Estimates for ideal, clean interfaces

ML-predicted r2SCAN+rVV10 predicts that ScPdSb(100) covered by Na2HgO2(001) has an ideal work of separation of 0.62 J/m².
ML-predicted r2SCAN+rVV10 gives Ir(001) on Ti-ended Ti5Si3(0001) (Mn5Si3 structure) (remark: this method has passed no lab check, and failed one on pairs that react) an ideal work of separation of 5.37 J/m².